Estimates, from a fitted model

compound | ML-estimated lattice constant a [nm]
cubic SmS20Cr2 (Fd-3m) | 1.44
hexagonal AgTiGe (P6_3/mmc) | 0.482
Ag3BS3 (R3c) | 1.11
cubic CuSnMgS4 (Fd-3m) | 1.04
tetragonal MgNdGeH (P4/nmm) | 0.442
rhombohedral Ga7Mn3Yb (R-3c) | 0.92
Rb2HfCl6 (Fm-3m) | 1.00
tetragonal Rh2Al2Sr (I4/mmm) | 0.481
PrNi0.02SnRh0.98 (P-62m) | 0.78
cubic Au4AgZr (F-43m) | 0.72
cubic Os4Sn12Sr (Im-3) | 0.93
tetragonal InV2LaO8 (I4_1/amd) | 0.74
tetragonal ordered Cs0.5K0.5Br (P4/nmm) | 0.607
cubic Na2KSi17 (Fd-3m) | 1.53
rhombohedral Gd7Mn0.2Co0.8I12 (R-3) | 1.23
Li3SiAgO4 (I41/a) | 0.68
GeB2O3Cl2 (P31m) | 0.556
GdOs4Ca12 (Im-3) | 1.08
Ca3Cu2Be2P4 (P-3m1) | 0.391
Lu0.33Tm0.67VO4 (I41/amd) | 0.71
rhombohedral Co7Ca3B2 (R-3m) | 0.517
tetragonal Os2Zn3 (P-4c2) | 0.477
cubic Cu44Ca7As23 (Fm-3m) | 0.97
rhombohedral EuRbSeS (R-3m) | 0.419